{"formula": "Al(001) coating on YVO₄(100)", "xc": "ML-r²SCAN+rVV10", "remark": "this method failed a lab check", "reversible work per unit area to separate the interface into two free surfaces [J/m2]": 0.81}